Estimated by a model fitted to DFT

Calculations on Pd on the Si sublattice in the first coordination shell of P substituting for Si in silicon with ML-predicted HSE06 yield an energy released by the reaction P_Si(+1) + Pd_Si(-1) → P_Si–Pd_Si(0) of 0.85 eV.
Calculations on a nearest-neighbor pair of K substituting for Al and Be in place of one Al atom in theta-Al2O3 in C2/m with ML-estimated HSE06 yield a defect-pair binding energy for Be_Al(-1) + K_Al(0) → Be_Al–K_Al(-1) of 1.26 eV.
Calculations on Be on Hf's site next to interstitial Li in monoclinic HfO2 with ML-predicted HSE06 yield a pair binding energy at total charge +1 of 1.31 eV.